Y2Ti8Bi2P3 [P-42m] was studied in ML-r2SCAN, where its estimated band gap equals 0.00 eV.
Within ML-r2SCAN with HSE06's shift, amorphous Si0.83Ca0.17OxNy (N/(N+O) = 0.64) (remark: a learned potential made the glass; this method failed a lab check) is found to have an estimated E_Tauc of 4.90 eV.
Within ML-HSE06, the (101) surface of Mg17MnAl7Ag7Se32 [I-42m] (from the bulk band edges) is found to have an ionization potential (IP) of 6.31 eV.
the TiTc(111)/bcc W(110) interface, fit 3 was studied in ML-r2SCAN+rVV10 (remark: this method failed a lab check), where its work of separation equals 5.46 J m-2.
Within ML-r2SCAN+rVV10 with HSE06 band edges, Pd(001) deposited on LiF(001) (rock salt type) is found to have a Φ_Bn of 6.48 eV.
Within ML-r2SCAN+rVV10, the Mo3Si(110)/RbBr(100) interface (remark: this method failed a lab check) is found to have a work of separation of 0.71 J m-2.
Within ML-r2SCAN+rVV10 with HSE06 band edges, P63/mmc Co(10-10) on I-42d CdGeAs2(110) (remark: this method failed a lab check) is found to have a Φ_Bn of -0.07 eV.
Within ML-r2SCAN, the (116) surface plane of ScTi2Al5 [I4/mmm, no. 139] is found to have a γ_surf of 1.65 J m-2.
Within ML-r2SCAN, HfTiZnAg [P4mm, no. 99] is found to have a modulus of rigidity of 49.0 GPa.
Within ML-r2SCAN, the (120) surface plane of Sc4Pt3In [Cmmm, no. 65] is found to have a workfunction of 3.63 eV.
Within ML-r2SCAN, Zn2TiGa [P4/mmm, no. 123] is found to have a free-carrier plasma frequency of 4.60 eV.
Ge dissolved in Cu at 550 K was studied in ML-r2SCAN, where its free energy of grain boundary segregation equals -0.39 eV.
The (101) surface plane of Mn5Ga [Cmmm, no. 65] was studied in an ML model of the study of adsorption in HSE06 (starting from r2SCAN's structures), where its energy of adsorption of CO from the Heyd–Scuseria–Ernzerhof (HSE06) functional equals -1.85 eV.
Within ML-r2SCAN+rVV10 with HSE06 band edges, Pm-3m ScAl3(100) on F-43m GaAs(110) (remark: this method failed a lab check) is found to have a Φ_Bn of 0.66 eV.
Within ML-r2SCAN, averaged at 300 K, over all directions, CsTiO(NO3)3 [P2_1, no. 4] is found to have a direction-averaged hole mass of 29.7 m_e.
amorphous Si95Sb5 oxide was studied in ML-r2SCAN+rVV10 (remark: a learned potential made the glass), where its Young's modulus E equals 66 GPa.